Estimates, from a fitted model

For each compound: ML-estimated modulus of compression [GPa]; ML-estimated total thermal conductivity [W m⁻¹ K⁻¹]; ML-estimated shear modulus [GPa]; ML-estimated Debye temperature [K]
Mg0.3Co0.7O | 168, 8.9, 78, 590
Se0.49O0.51 | 19.4, 3.69, 11, 190
RbVTeO5 | 33.4, 1.27, 19, 270
Sr2F2Zn2OS2 | 72, 1.76, 39, 320
V0.37Ir0.63 | 283, 21.0, 160, 380
Rh0.96Ir0.04 | 273, 140, 150, 480
Yb2InCu2 | 61, 26.8, 26, 210
V5Se4 | 85, 3.53, 50, 330
CoZn3 | 118, 31.7, 54, 380
H8N2O | 11.3, 2.92, 7.7, 370
Ta0.29Sc0.71B | 183, 45.9, 150, 660
Sm2BaGa2O7 | 142, 2.61, 74, 450
Li6Si2PtO9 | 86, 2.98, 53, 560
Cu2Ni4Sn2Pd | 150, 45.8, 54, 290
CoFe5O8 | 189, 6.9, 63, 530
Mn0.3Sb0.7O2 | 127, 8.1, 58, 430
SmYO3 | 150, 2.53, 73, 450
Cr2NiTe4P2 | 45.2, 2.03, 24, 220
Na(SiRh)2 | 110, 32.6, 60, 370
B0.67C0.88N0.12 | 198, 38.0, 150, 1100
Nd0.85La0.15 | 31.1, 10.0, 16, 160
CoHSe2 | 53, 3.38, 27, 270
PrBi3O6 | 72, 1.06, 35, 250
YbCo5 | 127, 27.6, 55, 320